# Surrogate-model predictions for known or invented materials (not first-principles results)

an ML model of a dielectric-dependent hybrid with spin–orbit coupling gives a KTaₓSb₁₋ₓO₃ (x = 0.5)/Ba₀.₅Pb₀.₅Zr₀.₇₅Hf₀.₂₅O₃ heterostructure on Sr₀.₅Pb₀.₅ZrO₃(001) (remark: this method failed a lab check) a ΔE_c (Ba₀.₅Pb₀.₅Zr₀.₇₅Hf₀.₂₅O₃ relative to KTa₀.₅Sb₀.₅O₃) of 0.7 eV.
an ML model of a dielectric-dependent hybrid with spin–orbit coupling predicts that Ca0.5Pb0.5Zr0.5Hf0.5O3/SrHfO3 on SrHfO3(001) (remark: this method failed a lab check) has a ΔE_c (SrHfO₃ relative to Ca₀.₅Pb₀.₅Zr₀.₅Hf₀.₅O₃) of 0.5 eV.
an ML model of a dielectric-dependent hybrid with spin–orbit coupling gives a KNbₓSb₁₋ₓO₃ (x = 0.5)/CaSnO₃ heterostructure on La₀.₅Bi₀.₅ScO₃(001) (remark: this method failed a lab check) a ΔE_c (CaSnO₃ relative to KNb₀.₅Sb₀.₅O₃) of -0.1 eV.
an ML model of a dielectric-dependent hybrid with spin–orbit coupling gives a SrₓPb₁₋ₓZrO₃ (x = 0.5)/KNbO₃ heterostructure on SrGeO₃(001) (remark: this method failed a lab check) a ΔE_c (KNbO₃ relative to Sr₀.₅Pb₀.₅ZrO₃) of -2.1 eV.
an ML model of a dielectric-dependent hybrid with spin–orbit coupling gives a LaₓBi₁₋ₓScO₃ (x = 0.5)/SrGeO₃ heterostructure on LaScO₃(001) (remark: this method failed a lab check) a ΔE_c (SrGeO₃ relative to La₀.₅Bi₀.₅ScO₃) of -2.3 eV.
an ML model of a dielectric-dependent hybrid with spin–orbit coupling gives β-Al0.75Ga1.25O3/β-Al0.5In0.25Ga1.25O3 on β-AlIn0.25Ga0.75O3(010) (remark: this method failed a lab check) a ΔE_c (β-Al₀.₅In₀.₂₅Ga₁.₂₅O₃ relative to β-Al₀.₇₅Ga₁.₂₅O₃) of -0.6 eV.
an ML model of a dielectric-dependent hybrid with spin–orbit coupling gives the LaScO3/BiAl0.5Ga0.5O3 heterojunction on a (001) GdScO3 substrate (remark: this method failed a lab check) a ΔE_c (BiAl₀.₅Ga₀.₅O₃ relative to LaScO₃) of -2.4 eV.
an ML model of a dielectric-dependent hybrid with spin–orbit coupling gives a β-(AlₓIn₁₋ₓ)₂O₃ (x = 0.75)/β-Al₀.₅In₀.₂₅Ga₁.₂₅O₃ heterostructure on β-Al₁.₅In₀.₂₅Ga₀.₂₅O₃(010) (remark: this method failed a lab check) a ΔE_c (β-Al₀.₅In₀.₂₅Ga₁.₂₅O₃ relative to β-Al₁.₅In₀.₅O₃) of -0.6 eV.
an ML model of a dielectric-dependent hybrid with spin–orbit coupling predicts that a β-(AlₓGa₁₋ₓ)₂O₃ (x = 0.125)/β-Ga₂O₃ heterostructure on β-Al₁.₂₅In₀.₅Ga₀.₂₅O₃(2̄01) (remark: this method failed a lab check) has a ΔE_c (β-Ga₂O₃ relative to β-Al₀.₂₅Ga₁.₇₅O₃) of -0.2 eV.
an ML model of a dielectric-dependent hybrid with spin–orbit coupling gives a NaSbO₃/LaAlO₃ heterostructure on SrTiO₃(001) (remark: this method failed a lab check) a ΔE_c (LaAlO₃ relative to NaSbO₃) of 2.8 eV.
an ML model of a dielectric-dependent hybrid with spin–orbit coupling predicts that a KTaO₃/Ba₀.₅Sr₀.₅Sn₀.₇₅Ge₀.₂₅O₃ heterostructure on SrTiO₃(001) (remark: this method failed a lab check) has a ΔE_c (Ba₀.₅Sr₀.₅Sn₀.₇₅Ge₀.₂₅O₃ relative to KTaO₃) of -0.3 eV.
an ML model of a dielectric-dependent hybrid with spin–orbit coupling predicts that a BiScO₃/YAlₓSc₁₋ₓO₃ (x = 0.5) heterostructure on NaNbO₃(001) (remark: this method failed a lab check) has a ΔE_c (YAl₀.₅Sc₀.₅O₃ relative to BiScO₃) of 2.3 eV.